Estimates, from a fitted model

# ML-estimated Debye temperature [kelvins]; ML-estimated volume per atom V₀ [Å³]; ML-estimated formation energy [eV atom⁻¹]; ML-estimated bulk modulus [gigapascals]
Zr(MoS$_4$)$_2$, 244 23.1 -0.79 25.5
Cr$_2$PtIr$_5$B$_2$, 319 12.45 -0.28 302
Yb$_4$TaCo$_3$Ge$_{18}$Pd$_6$, 270 17.12 -0.51 117
BaSn$_{2.56}$In$_{0.44}$, 179 31.9 -0.53 34.7
BaSi$_3$, 337 23.4 -0.35 44.8
cubic Nb$_{0.8}$Co$_{0.4}$Ni$_{0.6}$Sb [F-43m], 308 17.80 -0.36 137
LaTeGaS$_2$, 228 26.5 -1.54 48.3
CdCuAs, 216 18.01 -0.09 78
IF$_3$ (iodine trifluoride), 174 17.30 -1.33 13.5
CeGa$_2$C$_3$, 376 14.70 -0.22 105
SrSi$_3$, 414 20.6 -0.29 60
Nb0.95Zr0.05, 265 18.29 -0.03 170
Nb$_5$Pt$_4$, 318 16.34 -0.55 255
MoP3Ru2, 498 13.76 -0.60 226
HfPdP, 291 15.49 -1.11 171
TaCu$_4$Ge$_4$P$_7$, 379 17.24 -0.22 98
ScCoIrAl, 430 14.20 -0.78 192
CaSnPt, 219 22.0 -0.92 91
MgAgAu$_2$, 198 16.89 -0.32 114
HfBrO [P21/m], 206 19.71 -2.57 42.5
Fe1.47V0.53, 477 11.70 -0.05 171
EuV$_6$Sb$_6$, 273 20.3 -0.38 75
FeSb$_2$Pb$_5$O$_{11}$, 259 14.72 -1.41 79
Cs$_3$Zn$_2$PO$_6$, 246 18.38 -2.19 49.2
Nb0.84Zr0.16, 251 18.85 -0.04 153
K4SiSb2, 172 37.0 -0.47 15.7
Zn$_{2.99}$Y$_{0.01}$Si$_{1.5}$Bi$_{0.5}$, 275 18.74 0.01 69
TiRh$_2$C$_2$, 473 10.98 -0.37 245
Sc$_2$Mo$_3$Na$_{15}$O$_{15}$, 428 13.94 -2.07 66
SrCu$_2$Sb$_{0.23}$As$_{1.77}$, 235 19.38 -0.59 64
NbTe$_5$Pd, 172 27.0 -0.38 39.2
TbMg2As2, 331 22.9 -1.09 58